Output of a DFT surrogate for possibly hypothetical materials.

Calculations on NaNd(NH2)4 (space group C2/c) with ML-r2SCAN meta-GGA yield an average volume per atom of 11 Å^3/atom.
Calculations on Co5InNi4 (space group P4/mmm, tetragonal) with ML-r2SCAN meta-GGA yield a lowest plasma frequency ωp of 4.6 eV.
With ML-r2SCAN meta-GGA, we obtain for AgSbF6 (space group C2/c, monoclinic) a bulk modulus (K) of 15 GPa.
With ML-r2SCAN meta-GGA, we obtain for Ba4Mg3Ru12Pt9Au (space group P63mc, hexagonal) a square root of the mean-square Fermi velocity of 2.4 ×10⁵ m/s.
Calculations on the (100) surface of Sr2V2O7 (space group P-1) with ML-r2SCAN meta-GGA yield an estimated E_gap at the surface of 3.1 eV.
Calculations on Ca4InGe3 (space group Pmm2, orthorhombic) with ML-r2SCAN meta-GGA (remark: probably metallic, and in good metals electrons carry most of the heat) yield a minimum phonon thermal conductivity of 0.69 W m-1 K-1.
Calculations on Ca2Rh2Zn3 (space group C2/m, monoclinic) with ML-r2SCAN meta-GGA yield a C13 of 48 GPa.
With ML-r2SCAN+rVV10, we obtain for Cs3In2I9 (space group R-3c, rhombohedral) (at 300 K) a c-axis lattice thermal conductivity of 0.31 W m-1 K-1.
With ML-r2SCAN + spin-orbit coupling, we obtain for Rb4SiSe4 (space group C2/c) a r2SCAN+SOC band gap of 2.7 eV.
Calculations on Ca4Rh7Be6 (space group Im-3m) with ML-r2SCAN meta-GGA yield an opaque-surface solar absorptance α_sol of 40 %.
Calculations on the interface between cobalt aluminide (110) and barium fluoride (111) with ML-r2SCAN+rVV10 yield an interface distance d_int of 2.1 Å.
Calculations on La3Pd4Si2 (space group C2/m, monoclinic) with ML-r2SCAN meta-GGA yield a ρλ product along the least favorable axis of 43 ×10⁻¹⁶ Ω m².
Calculations on GaNi2F8 (space group P1, triclinic) with ML-r2SCAN meta-GGA yield a largest longitudinal piezoelectric charge coefficient of 5 pC/N.
With ML-r2SCAN meta-GGA, we obtain for BeSnP2 (space group Pna21) a vibrational Helmholtz free energy at 298 K of 24 meV per atom.
Calculations on K2Sn2S3 (space group C2/c, monoclinic) with ML-r2SCAN+rVV10 yield an energy separation ΔE to the next valence band of 0.45 eV.
With ML-r2SCAN+rVV10, we obtain for InS2 (space group P-1) a hole density-of-states effective mass of 3.6 m_0.
Calculations on the interface between scandium (0001) and β-silicon nitride-structured silicon nitride (10−10) with ML-r2SCAN+rVV10 (remark: this method failed a lab check) yield an adhesion energy Wad (capped at twice the metal's surface energy) of 3.2 J/m^2.
With ML-r2SCAN meta-GGA, we obtain for ordered LaPt2Ge0.5Si1.5 (space group P-4m2, tetragonal) a C12 of 82 GPa.
With ML-r2SCAN meta-GGA, we obtain for Y2Zn3Ga4Ta (space group P-4m2, tetragonal) a T_vis of a 10 nm film of 20 %.
Calculations on Sr4CaHfAl2Sn2 (space group P4mm) with ML-r2SCAN meta-GGA yield a DOS at the Fermi level (SOC included) of 0.35 per eV per atom.
With ML-r2SCAN meta-GGA, we obtain for VFe5Ni8IrRu (space group C2/m) a −ε1/ε2 at 633 nm of 0.2.
With ML-r2SCAN+rVV10, we obtain for Ca2MgTe3 (space group Immm, orthorhombic) a C11 of 82 GPa.
With ML-r2SCAN+rVV10, we obtain for C12H9AuCl3N3 (space group P-1) an average volume per atom of 12 Å^3/atom.
Calculations on LaCo2GeAl (space group I4mm, tetragonal) with ML-r2SCAN meta-GGA yield a R at λ = 633 nm of 48 %.